ML-r2SCAN meta-GGA gives Au$_{3}$BC in P6$_{3}$mc a modulus of rigidity (G) of 37 GPa. ML-r2SCAN meta-GGA predicts that W/ZrO$_{2}$, with 4.5 O/nm² at the interface (remark: a learned potential made the glass) has an ideal work of separation with unrelaxed surfaces of 3.5 J/m2. ML-r²SCAN with HSE06's shift gives Pb$_{0.82}$Mg$_{0.18}$O$_{0.844}$N$_{0.104}$ glass (remark: a learned potential made the glass; this method failed a lab check) an estimated optical band gap (Tauc) of 2.7 eV. ML-HSE06 hybrid DFT gives N$_{\mathrm{Sn}}$ in potassium gold tin sulfide (K$_{2}$Au$_{2}$SnS$_{4}$) in P-1 (remark: further charges may be stable) an acceptor ionization energy (0/1-) of 1.5 eV. ML-HSE06 hybrid DFT gives Pt on S's site in K2Pt3S4 in Fmmm (remark: further charges may be stable) an acceptor ionization energy (0/1-) of 1.6 eV. ML-r²SCAN+rVV10 with HSE06 band edges predicts that Cd$_{\mathrm{S}}$ in silver cadmium sulfide (Ag$_{2}$Cd$_{7}$S$_{8}$) in P-4m2 (remark: further charges may be stable) has a (1+/0) donor level above the valence band of 1.3 eV. ML-r2SCAN meta-GGA gives a single antimony impurity atom in face-centered cubic Pd a solution energy relative to the elemental solute of -1.7 eV. ML-r²SCAN+rVV10 predicts that Re(0001) on rock salt-type KBr(001) (remark: this method failed a lab check) has a work of separation of 0.5 J/m2. ML-r²SCAN with HSE06 band edges gives Cl on O's site in Sr6TiO8 in Fm-3m (in the growth that favours it most) (remark: further charges may be stable) a defect formation enthalpy with the Fermi energy at midgap of -0.9 eV. ML-r²SCAN+U gives Ba$_{2}$Sn$_{3}$(LuO$_{3}$)$_{6}$ in P2$_{1}$/c a m$_{h}$* of 6 m0. ML-DFT (PBEsol) gives Ti5C3Sn2 in R-3m an electrical resistivity at 300 K of 15 μΩ·cm. ML-HSE06 hybrid DFT predicts that MgMn3(CO3)4 in P4/nmm has an electronic part of the relative permittivity (ε$_{el}$) of 2.9. ML-r²SCAN+rVV10 gives amorphous La63Al37 oxide (remark: a learned potential made the glass) a formation energy per atom (E$_{form}$) of -3.6 eV per atom. ML-r2SCAN meta-GGA predicts that barium nitride (BaN) in C2/m (remark: without LO-TO splitting) has a highest phonon wavenumber at q = 0 (without LO–TO splitting) of 1516 cm^-1. ML-HSE06 hybrid DFT predicts that lithium silver ruthenium fluoride (Li$_{2}$AgRuF$_{8}$) in Cmmm has an estimated band gap of 1.2 eV. ML-DFT (PBEsol) gives a (332)-oriented Nb$_{4}$GeB surface in P4/mcc a surface energy γ of 2.8 J/m2.